Estimates for ideal, clean interfaces

TiGa3(001)/PtIn2(110) by ML-r2SCAN+rVV10 → work of separation 2.3 J/m²